Throughout this document, values are a machine-learned model's estimates of what the named functional would produce, not calculations or measurements. Some random noise has been added.

Modelling the nearest-neighbour pair of Br on the Si sublattice and substitutional Al on the Si site in Si with surrogate HSE06, one finds that the complex binding energy (sum of the two neutral formation energies minus that of the neutral pair) is about 1.97 eV.
The short answer is that the surrogate HSE06 trap binding energy (last interstitial only, all species neutral, positive if trapped) for silicon containing an extra B atom between lattice sites attached to a vacancy decorated with two N on adjacent substitutional sites is 3.2 eV.
Within surrogate HSE06, the pair dissociation energy (energy needed to split the neutral pair into isolated neutral defects) for the nearest-neighbour configuration of one Cr atom in an interstitial position and Ta at an interstitial site in silicon comes to 0.6 eV.
Result for the first-neighbour pair formed by the Ti interstitial and In occupying one Ge site in germanium (remark: all defects neutral), surrogate HSE06 level, defect-pair binding energy: 1.40 eV.
Result for a vacant site bordered by two In and two Bi in substitutional positions in Si (Fd-3m), surrogate HSE06 level, vacancy-dopant cluster binding energy (amount by which the neutral cluster lies below all its isolated neutral parts): 6.6 eV.
In this work, the interstitial binding energy (relative to the existing neutral cluster and a distant neutral interstitial, positive if bound) for the defect in silicon made by adding Nb at an interstitial site to a single Zn2V defect at the surrogate HSE06 level is 2.8 eV.
Note on a single Pt interstitial trapped by a complex of one vacancy and one As on adjoining lattice sites in Si (Fd-3m) (remark: all defects neutral): interstitial trapping energy with surrogate HSE06 is about 4.74 eV.
With the surrogate HSE06 functional, the pair binding energy (energy of the isolated neutral defects minus that of the neutral pair) for Re occupying one Ge site immediately neighbouring an extra Cu atom between lattice sites in SiGe works out to 1.4 eV.
Estimated pairing energy (isolated neutral defects minus neutral pair, positive if bound) for Ni occupying one Si site and substitutional Ge in adjacent positions in the silicon lattice (surrogate HSE06): 0.3 eV.
The surrogate HSE06 prediction for the neutral binding energy (referenced to the two isolated neutral defects, positive if pairing is favoured) of the Ta interstitial and the Li-on-Ge substitution side by side in SiGe is 2.4 eV.
Modelling one Pd atom in an interstitial position trapped by a monovacancy with four N substituted in its first shell in Ge (Fd-3m) with surrogate HSE06, one finds that the trap binding energy (last interstitial only, all species neutral, positive if trapped) is 0.9 eV.
Turning to a dopant-vacancy complex of composition S2Al2V in Si, the surrogate HSE06 total binding energy (energy released on assembling the neutral cluster from isolated neutral defects) amounts to 7.5 eV.
Evaluating the binding energy (drop in energy from two distant neutral defects to one neutral pair) for a pair of adjacent defects in SiGe, ordered as zinc blende (the real alloy is random) comprising one Ni atom in place of a host Si atom and substitutional Re on the Ge site with surrogate HSE06 gives about 0.8 eV.
Checked the surrogate HSE06 binding energy (separated minus paired, all defects neutral) for Ge with one Ni atom in place of a host Ge atom sitting right next to an extra B atom between lattice sites and got 2.9 eV.
